Surrogate-model predictions for real and hypothetical materials (not simulated directly):

We ran ML-DFT-HSE06 on C₇H₁₀N₂O(010) (Pca2₁) (from the bulk band edges) and found that its ionization energy is 5.7 eV.
We ran ML-r²SCAN+U and PBEsol+U on ZrFeUO6 (P312) and found that its electronic permittivity is 6.3.
When the Ir (111)–WSi-terminated W₅Si₃ (110) interface is calculated with ML-r²SCAN+rVV10 (remark: this method failed a lab check), the work of separation is 5.5 J/m².
When NaClO₃ (R3c) is calculated with ML-DFT-r2SCAN, the electronic permittivity is 2.3.
When HfTi₃Mo₂O₁₄(10-10) (P-3m1) (from the bulk band edges) is calculated with ML-r²SCAN+rVV10, the ionization energy is 9.2 eV.
When amorphous Co₅₈B₂₇Ta₁₅ (2.112 g/cm3) is calculated with ML-r²SCAN+rVV10 (remark: a learned potential made the glass), the formation energy is 0.0 eV/atom.
We ran ML-DFT-r2SCAN on the (201) surface of CuGa3Te5 (P213) and found that its ionization energy is 5.2 eV.
When BiGaO3/LaAlO3 on La0.5Bi0.5Al0.75Sc0.25O3(001) is calculated with an ML model of a dielectric-dependent hybrid with spin–orbit coupling (remark: this method failed a lab check), the electron barrier from the first layer into the second is 1.3 eV.
We ran ML-r²SCAN+rVV10 with HSE06 band edges on Pm-3m KMgF3(100) on F-43m BP(110) and found that its valence offset (film less substrate) is -3.1 eV.
We ran ML-DFT-r2SCAN on a neutral vacancy on the oxygen sublattice in Ca₃Ru₂O₇ (I4/mmm) (in the oxygen-rich limit) and found that its defect formation energy is 3.6 eV.
We ran ML-DFT-r2SCAN on a dilute Co solute in W (Pm-3n) and found that its heat of solution from its element is 0.8 eV.
We ran ML-DFT-HSE06 on Cs₃Hg₂CdF₉ (P-3m1) and found that its electronic permittivity is 2.6.
We ran ML-r²SCAN+rVV10 on amorphous B39C24H15Si22 at 2.063 g/cm³ (remark: a learned potential made the glass) and found that its formation energy is 0.2 eV/atom.
We ran ML-DFT-r2SCAN on amorphous Si₀.₆₉La₀.₃₁O₁.₄₈N₀.₂₄ (remark: a learned potential made the glass) and found that its static dielectric constant is 11.
When scandium interstitial migration in Sc₄C₅ (Pbam) (path: the easiest) is calculated with ML-r²SCAN on a learned potential's paths, the migration barrier is 1.1 eV.
We ran ML-DFT-r2SCAN on K₂La₂O(BO₃)₂ (P2₁/c) and found that its hole mass is 8 m_e.